Neither calculated nor measured, every value below is a machine-learned model's estimate of what the named method would find. Some random noise has been added.

Here the relaxed separation work (lower of the values for leaving the impurity on the film or on the substrate) for La2O3(0001) (A-type sesquioxide type) covered first with a sheet density of 1.1e15 fluorine atoms per cm² and then with Ir(111) (remark: this method failed a lab check: a work of adhesion's change between two substrates) is given by ML-predicted r2SCAN+rVV10 as 1.0 J/m^2.
The relaxed work of separation (cost per unit area of detaching the film, with the impurity on the more favourable face) that ML-predicted r2SCAN meta-GGA assigns to the RuAl(110)/WC-ended W2C(110) (ζ-Fe2N type) stack with an amount of nitrogen equivalent to 0.17 ML between the layers (remark: not checked against measurements) is about 3.47 J/m^2.
The predicted interfacial work of separation (both surfaces relaxed, impurity retained by the one that binds it more strongly) for the Ca(001)/WC-ended W2C(110) (ζ-Fe2N type) interface after the addition of a sheet density of 2.5e14 zirconium atoms per cm² (remark: not checked against measurements), using ML-predicted r2SCAN meta-GGA, is 2.4 J/m^2.
The entry for Nb(110) in contact with Ta2C(01-11) (anti-CdI2 type) across an interface containing 1.3e15 carbon atoms per square centimetre (remark: this method has passed no lab check, and failed one on pairs that react) records the ML-predicted r2SCAN+rVV10 separation energy per unit area (after relaxation, impurity kept on the side that minimizes the energy) as 3.8 J/m^2.
Method: ML-predicted r2SCAN meta-GGA; property: relaxed work of separation; structure: a layer of Na(110) on a substrate of BaO(001) (rock salt type) with carbon impurities at 8.2e14 cm⁻² sandwiched between them (remark: not checked against measurements); value: 0.8 J/m^2.
ML-predicted r2SCAN meta-GGA | the Pt(111)/Ga2O3(100) (β-gallia structure) interface after the addition of manganese at 2.8 atoms per nm² (remark: not checked against measurements) | relaxed adhesion energy (work per area to split the interface, minimized over which surface keeps the impurity) | 0.7 J/m^2
For a film of Rh(111) on OsO2(101) (rutile type) with an amount of chlorine equivalent to 0.13 ML at the interface (remark: this method has passed no lab check, and failed one on pairs that react), the relaxed work of separation at the ML-predicted r2SCAN+rVV10 level of theory is 1.4 J/m^2.
Evaluating the separation energy per unit area (after relaxation, impurity kept on the side that minimizes the energy) for Co(0001) on PdCoO2(01-12) (delafossite type) with nitrogen at a coverage of 0.69 ML trapped beneath the film (remark: this method has passed no lab check, and failed one on pairs that react) with ML-predicted r2SCAN+rVV10 gives 1.7 J/m^2.
The predicted film-substrate work of separation (including relaxation, with the impurity remaining on the surface where it is more stable) for Tl(0001) bonded to PtCoO2(11-20) (delafossite type) with nitrogen at a dose of 8.1e14 cm^-2 in between (remark: this method has passed no lab check, and failed one on pairs that react), using ML-predicted r2SCAN+rVV10, is 0.31 J/m^2.
As for MgAl2O4(001) (spinel type) covered first with 7.7 nitrogen atoms per square nanometre and then with Sc(0001) (remark: not checked against measurements), the relaxed adhesion energy (work per area to split the interface, minimized over which surface keeps the impurity) with ML-predicted r2SCAN meta-GGA comes out at about 1.24 J/m^2.
Modelling Ta-ended TaN(10-11) (tungsten carbide structure) covered first with 12.7 atoms/nm² of hydrogen and then with Co(0001) (remark: this method has passed no lab check, and failed one on pairs that react) with ML-predicted r2SCAN+rVV10, one finds that the relaxed interfacial work of separation is 2.9 J/m^2.
Within the ML-predicted r2SCAN meta-GGA approximation, the relaxed interfacial work of separation for the interface between Sr(001) and SnO(001) (litharge type) containing chromium at 13.9 atoms per nm² (remark: not checked against measurements) takes the value about 0.7 J/m^2.
ML-predicted r2SCAN meta-GGA puts the relaxed separation work for the AgMg(110)-on-W2B(101) (CuAl2 type) interface carrying an amount of sulfur equivalent to 0.62 ML (remark: not checked against measurements) at 1.0 J/m^2.
The relaxed interfacial work of separation obtained with ML-predicted r2SCAN meta-GGA for Rh(001) deposited over nitrogen at an areal density of 12.4 nm^-2 on In2O3(110) (bixbyite structure) (remark: not checked against measurements) is 0.12 J/m^2.
Result for a layer of Cr(110) on a substrate of VC(110) (rock salt type) with 6.9 aluminum atoms per square nanometre sandwiched between them (remark: this method has passed no lab check, and failed one on pairs that react), ML-predicted r2SCAN+rVV10 level, relaxed work of separation (cost per unit area of detaching the film, with the impurity on the more favourable face): 3.13 J/m^2.
Question: For Cr(110) on TiO2(100) (rutile structure) with sulfur at an areal density of 11.1 nm^-2 where the two meet (remark: this method failed a lab check: a work of adhesion's change between two substrates), what is the relaxed work of separation in ML-predicted r2SCAN+rVV10? Answer: 0.51 J/m^2.
Our ML-predicted r2SCAN meta-GGA estimate of the relaxed separation work (lower of the values for leaving the impurity on the film or on the substrate) for TiN(001) (rock salt type) coated with Ir(001), with titanium impurities at 5.0e14 cm⁻² at the boundary (remark: not checked against measurements) is about 1.84 J/m^2.
For In(101) deposited over 1.2e15 titanium atoms per square centimetre on MoB2(10-14) (rhombohedral MoB2 type) (remark: this method has passed no lab check, and failed one on pairs that react), the relaxed work of adhesion expected from ML-predicted r2SCAN+rVV10 is 3.1 J/m^2.
